1. SrRhAuAg₂ (#8): ML-r2SCAN meta-GGA mean interband ε2 from 800 to 2500 nm 26.1
2. LiZn (100)/ZrSi₂ (021): ML-r2SCAN+rVV10 contact potential -1.53 eV
3. La₄RhTe₂S (#10): ML-r2SCAN+rVV10 interband ε2 (1.5 eV) 4.99
4. LiTlCl₂ (#123): ML-r2SCAN+rVV10 shifted to the HSE06 gap estimated onset above band gap 0.691 eV